Estimates, from a fitted model

# ML-estimated band gap [electron volts]; ML-estimated volume per atom [Å³ per atom]; ML-estimated shear modulus [GPa]
HLa$_{2}$O$_{9}$V$_{2}$: 3.26 13.21 37.1
Li$_{9}$N$_{13}$S$_{3}$Zr$_{9}$: 2.54 12.20 85
As$_{1.6}$P$_{0.4}$Rh: 1.00 16.65 92
AlLiS$_{2}$: 4.84 19.69 23.4
FeMnO(BO3): 1.80 10.13 58
Al$_{0.87}$Ga$_{0.13}$As: 2.24 22.6 42.8
BaMgSnSe4: 2.14 30.6 15.3
AgB$_{6}$Br$_{6}$: 2.84 21.9 8.0
Ba3Pb2ZrO9: 2.22 15.27 74
Rb$_{1.9}$Cs$_{0.1}$PdC$_{2}$: 2.79 26.7 13.2
K5Rb4GaHg2Se8: 2.20 33.3 9.3
Ba2HoPO6 (Fm-3m): 5.71 13.71 81
CsPb$_{2}$Cl$_{1.07}$Br$_{3.93}$ (No. 140): 3.80 33.2 7.6
WS0.23Se1.77 (R3m): 1.65 20.0 38.0
AsKS$_{4}$Sr: 2.86 26.8 11.5
Tl$_{0.92}$Na$_{0.08}$TiSe$_{2}$: 0.59 23.6 20.7